Approximate values: calculated results with some random noise added.

The approximate r2SCAN+rVV10 with HSE06 band edges data give the valence band step from Ca$_4$As$_2$O to SrAgP for SrAgP (10$\bar{1}$2) grown on Ca$_4$As$_2$O (001) as 1.86 eV.
Property: valence band step from LaAsTe to ZnS; system: F-43m ZnS(110) on Pnma LaAsTe(001); approximate r2SCAN+rVV10 with HSE06 band edges value: -2.15 eV.
The valence band step from SnO$_2$ to BaCl$_2$ for BaCl$_2$ (100) grown on SnO$_2$ (100), according to approximate r2SCAN+rVV10 with HSE06 band edges, is about 0.30 eV.
For reference, the approximate r2SCAN+rVV10 with HSE06 band edges valence band step from CdS to Te for P3121 Te(10-10) on F-43m CdS(100) is 1.47 eV.
The predicted valence band step from Li$_2$CeN$_2$ to Bi$_2$Se$_3$ for Bi$_2$Se$_3$ (0001) grown on Li$_2$CeN$_2$ (0001), using approximate r2SCAN+rVV10 with HSE06 band edges, is about -1.11 eV.
The value we adopt for the approximate r2SCAN+rVV10 with HSE06 band edges valence band step from Ho$_2$O$_3$ to Ba$_2$NF of R-3m Ba2NF(10-11) on Ia-3 Ho2O3(110) (remark: 4f levels left out) is 2.42 eV.
